Machine-learning estimates, not calculations

- diamond cubic Si [Fd-3m], complex of Ni at an interstitial site and the Cu interstitial at nearest-neighbour separation: ML-HSE06 binding energy with the Fermi level at mid-gap 0.12 eV
- B4 ZnO, Ge in place of one Zn atom next to interstitial Cu: ML-estimated HSE06 (remark: shallow levels aren't counted) thermodynamic charge transition level (+1/0) from the valence band 2.51 eV
- 3C-SiC [F-43m], Ge on C's site next to Sc on C's site: ML-HSE06 binding energy of the neutral pair 0.27 eV
- wurtzite AlN [P63mc], Be on Al's site next to Sb on Al's site: estimated HSE06 (remark: shallow levels aren't counted) E(+1/-1) − E_VBM 4.08 eV
- cuprite Cu2O, single Ca atom replacing Cu adjacent to the O vacancy: ML-predicted HSE06 charge-conserving binding energy for Ca_Cu(-1) + v_O(0) → Ca_Cu–v_O(-1) 0.36 eV
- β-Si3N4, Hf occupying one Si site and interstitial Be side by side: ML-HSE06 (remark: shallow levels aren't counted) +2/0 level relative to the VBM 3.04 eV
- TiO2, Be_Ti bound to a nearest-neighbour Ti vacancy in charge state -6, rutile: surrogate r2SCAN hopping barrier for long-range diffusion 1.46 eV
- baddeleyite (ZrO2), Ba_Zr-Ca_Zr pair: ML-estimated HSE06 binding energy of the pair in charge state -4 -0.45 eV
- bixbyite In2O3, interstitial Li next to interstitial Mn: surrogate HSE06 (remark: shallow levels aren't counted) energy of the +5/+4 transition above the valence band top 0.45 eV
- zinc-blende ZnTe, -2 state of Mg on Zn moving with a neighbouring V_Zn: ML-estimated HSE06 long-range migration barrier 1.29 eV
- alpha-Al2O3 [R-3c], C substituting for Al as a nearest neighbour of interstitial Cu: ML-estimated HSE06 fixed-charge binding energy (q = +1) 1.94 eV
- h-BN, substitutional Sr on the B site immediately neighbouring an interstitial Li atom: estimated HSE06 (remark: shallow levels aren't counted) transition level above valence band (0/-1) 4.64 eV
- C [Fd-3m], diffusing Hf interstitials in charge state +2, diamond-cubic: ML-predicted r2SCAN migration energy 2.85 eV
- wurtzite GaN, nearest-neighbour pair of the C_Ga substitutional defect and the F interstitial: ML-estimated HSE06 binding energy of the pair in charge state +1 1.74 eV
- rhombohedral LaAlO3 [R-3c], Ga on La's site next to Sn on La's site: surrogate HSE06 (remark: shallow levels aren't counted) +1/-1 thermodynamic level (from VBM) 3.82 eV
- GeO2, diffusing N interstitials with charge -3, α-quartz: ML-estimated r2SCAN long-range migration barrier 1.64 eV
- HfZrO4 [Pc], first-neighbour pair formed by the Ti-on-Hf substitution and Ga on the Zr sublattice, an ordered alloy: ML-estimated HSE06 (remark: shallow levels aren't counted) transition level above valence band (-2/-3) 5.19 eV
- wurtzite BeO, In_Be-Zn_Be complex: ML-HSE06 (remark: shallow levels aren't counted) +1/-1 ionization level above the VBM 7.07 eV
- alpha-quartz SiO2, complex of interstitial vanadium and interstitial O: estimated HSE binding energy (positive if they attract) (O_i(0) + vanadium_i(+2) → O_i–vanadium_i(+2)) 0.97 eV
- zinc-blende ZnSe, Sn_Zn substitutional defect immediately neighbouring interstitial H: ML-predicted HSE06 binding energy of the neutral pair 1.1 eV
- zincblende gallium phosphide, vanadium hopping between interstitial positions, charge state +4: ML-estimated HSE06 migration barrier 1.87 eV
- ZB GaAs, Y on the Ga site beside Li substituting for Ga: surrogate HSE06 binding energy of the pair in charge state -2 0.06 eV
- monoclinic HfO2, Li on Hf's site next to interstitial O: surrogate HSE06 (remark: shallow levels aren't counted) energy of the -3/-5 transition above the valence band top 3.23 eV
- bulk 2H-MoS2, one Mg atom in place of a host Mo atom in the first coordination shell of C at a site normally held by Mo: surrogate HSE06 (remark: shallow levels aren't counted) transition level above valence band (0/-1) 0.39 eV